Calculated results with some random noise added

approximate HSE06 hybrid DFT run on gallium(III) nitride, complex of a B-for-Ga substitution and a Fe-for-Ga substitution (B_{Ga}–Fe_{Ga}) finished: transition level ε(0/-) measured from the VBM = 2.73 eV
approximate HSE06 hybrid DFT run on β-trisilicon tetranitride in #176, complex of a C-for-Si substitution and a H interstitial (C_{Si}–Hᵢ) finished: transition level ε(-/3-) measured from the VBM = 4.94 eV